Estimates for ideal, clean interfaces

Al4C3(0001) (R-3m)/GeTe(100) (Fm-3m) interface
functional: ML-estimated r²SCAN+rVV10
W_sep: 0.52 J/m²

Sr2NI(10-11) (R-3m)/AlGaN2(010) (Pmc21) [wurtzite (10-10)] interface
functional: ML-estimated r²SCAN+rVV10
W_sep: 0.76 J/m²

Pt2Si(100) (I4/mmm)/Nb2O5(001) (C2/c) interface
functional: ML-estimated r²SCAN+rVV10
remark: this method failed a lab check: work of separation
W_sep: 0.73 J/m²

Pm-3m HoTl(111) on Fm-3m VH2(111)
functional: ML-estimated r²SCAN+rVV10
W_sep: 1.93 J/m²